Machine-learning estimates, not calculations

When WSi2 (101) grown on TiH2 (101) is calculated with surrogate r²SCAN+rVV10, the work of separation is 2.58 J/m2.
When LaCd (100) grown on CdF2 (110) is calculated with surrogate r²SCAN+rVV10 (remark: this method failed a lab check: work of separation), the work of separation is 2.93 J/m2.
We ran surrogate r²SCAN+rVV10 on Fm-3m Co2FeAl(100) on R-3m NaRhO2(10-14) (remark: this method failed a lab check: work of separation) and found that its work of separation is 2.4 J/m2.
When Nb3Au (111) grown on CuS (0001) is calculated with surrogate r²SCAN+rVV10, the work of separation is 3.94 J/m2.
When Pm-3m CoAl(110) on Fd-3m Lu2Ti2O7(110) is calculated with surrogate r²SCAN+rVV10 (remark: this method failed a lab check: work of separation), the work of separation is 1.06 J/m2.
We ran surrogate r²SCAN+rVV10 on WC (10-10) grown on TbMg (110) and found that its work of separation is 3.46 J/m2.
We ran surrogate r²SCAN+rVV10 on ThOTe (001) grown on SrCaGe (001) and found that its work of separation is 0.64 J/m2.
When BaMoO3 (100) grown on Fe (100) is calculated with surrogate r²SCAN+rVV10, the work of separation is 4 J/m2.
When NbO (100) grown on LuRh2 (110) is calculated with surrogate r²SCAN+rVV10, the work of separation is 3.85 J/m2.
We ran surrogate r²SCAN+rVV10 on P63mc MgTe(10-10) on R-3 YI3(0001) and found that its work of separation is 0.18 J/m2.
We ran surrogate r²SCAN+rVV10 on Pm-3m HoMg(110) on Pm-3m ZrIr3(100) and found that its work of separation is 4.42 J/m2.
We ran surrogate r²SCAN+rVV10 on Co2B (110) grown on BiF3 (010) (remark: this method failed a lab check: work of separation) and found that its work of separation is 1.28 J/m2.